Machine-learning estimates, not calculations

Crystal & Symmetry & Case & Method & Remark & Result \\
\hline
β-Si3N4 & - & In on the Si sublattice in the first coordination shell of the Y_Si substitutional defect & ML-HSE06 & shallow levels aren't counted & transition level above valence band (+1/0) 0.14 eV \\
wurtzite GaN & - & Cd_Ga-Cr_i pair & ML-predicted HSE06 & shallow levels aren't counted & depth of the +1/0 level below the CBM 0.97 eV \\
alpha-SnO & - & complex of substitutional Ga on the Sn sublattice and Sr on the Sn site & surrogate HSE06 & - & neutral complex dissociation energy 0.1 eV \\
SiC & P63mc & Re(C) diffusing via V(C) in the -1 charge state, 4H & ML-r2SCAN & - & migration barrier 4.3 eV \\
monoclinic HfO2 & - & boron replacing a hafnium atom next to a S_O substitution & estimated HSE06 & shallow levels aren't counted & transition level for +1/-1 relative to the VBM 2.49 eV \\
molybdenite (MoS2) & P63/mmc & extra, interstitial K atom beside a vacant Mo site & ML-predicted HSE06 & - & binding energy for v_Mo(-1) + K_i(+1) → v_Mo–K_i(0) 0.96 eV \\
SiGe, ordered as zinc blende (the real alloy is random) & - & Ga-on-Si substitution as a nearest neighbour of the N-on-Si substitution & surrogate HSE06 & - & reaction energy gain for Ga_Si(-1) + N_Si(-1) → Ga_Si–N_Si(-2) -0.1 eV \\
α-quartz SiO2 & P3221 & Y substituting for Si as a nearest neighbour of substitutional S on the O site & ML-predicted HSE06 & shallow levels aren't counted & thermodynamic charge transition level (+1/0) from the valence band 2.49 eV \\
β-Ga2O3 & C2/m & copper on the gallium site next to silicon on the gallium site & ML-predicted HSE06 & - & complex binding energy with E_F at the conduction band's bottom 0.94 eV \\
rutile GeO2 & - & I occupying one O site paired with interstitial Cr at nearest-neighbour distance & surrogate HSE06 & shallow levels aren't counted & +2/+1 thermodynamic level below the CBM 0.97 eV \\
zinc-blende ZnS & - & +2 state of interstitial Hf atoms & ML-r2SCAN & - & migration barrier 1.2 eV \\
zinc-blende CdTe & - & Na on Cd's site next to interstitial Be & ML-predicted HSE06 & - & binding energy (positive if they attract) (Na_Cd(-1) + Be_i(+2) → Na_Cd–Be_i(+1)) 0.91 eV \\
α-Al2O3 & - & nearest-neighbor pair of Hf in place of one Al atom and substitutional B on the Al sublattice & estimated HSE06 & - & binding energy for all-neutral constituents 0.9 eV \\
C & Fd-3m & Ti replacing a C atom paired with a Co atom at an interstitial site & ML-predicted HSE06 & - & binding energy (positive if they attract) (Ti_C(-1) + Co_i(0) → Ti_C–Co_i(-1)) 2.06 eV \\
zinc-blende GaP & - & Hf_i with charge +3 & estimated r2SCAN & - & migration barrier 1.91 eV \\
wurtzite ZnO & - & carbon at an oxygen site paired with a selenium atom occupying an oxygen site & ML-predicted HSE06 & - & binding energy of the neutral pair 0.52 eV \\
HfZrO4 & Pc & Fe on Hf's site next to Li on Hf's site, an ordered alloy & ML-HSE06 & - & binding energy when E_F lies at the host's own trapped hole's level 0.38 eV \\
hafnon (HfSiO4) & - & complex of a C_i interstitial and interstitial H & surrogate HSE06 & - & energy gain upon C_i(-2) + H_i(+1) → C_i–H_i(-1) 2.89 eV \\
TiO2 & I41/amd & Cr migration by the interstitial mechanism, anatase, charge +2 & estimated HSE06 & - & migration barrier 1.05 eV \\
monoclinic ZrO2 & P21/c & I on O's site next to interstitial N & ML-predicted HSE06 & shallow levels aren't counted & thermodynamic +2/0 level above the valence band 2.37 eV \\
2H-AlN & - & complex of Ca substituting for Al and substitutional Sn on the Al sublattice & estimated HSE06 & - & pair binding energy at total charge -2 -0.23 eV \\
crystalline InGaZnO4, with Ga and Zn ordered in rows & - & nearest-neighbor pair of a V_In vacancy and yttrium substituting for indium & ML-estimated HSE06 & - & pair binding energy (Y_In(0) + v_In(0) → Y_In–v_In(0)) 0.19 eV \\
rutile SnO2 & P42/mnm & Ta atom occupying a Sn site beside a Mn atom occupying a Sn site & ML-predicted HSE06 & - & fixed-charge binding energy (q = +2) -0.13 eV \\
silicon & - & P replacing a Si atom paired with a Li_i interstitial & estimated HSE06 & - & complex binding energy, P_Si(+1) + Li_i(+1) + 2 e⁻ → P_Si–Li_i(0) -0.01 eV \\